Surrogate-model predictions

| formula | space group | system | method | result |
|---|---|---|---|---|
| α-quartz SiO2 | P3221 | Sb on Si's site next to interstitial Cr | ML-predicted HSE06 | binding energy for neutral pair from neutral constituents (isolated defects minus complex) 2.41 eV |
| zinc-blende GaAs | F-43m | C on As's site next to P on Ga's site | surrogate HSE06 | binding energy for Fermi level in the middle of the gap (isolated defects minus complex) 0.71 eV |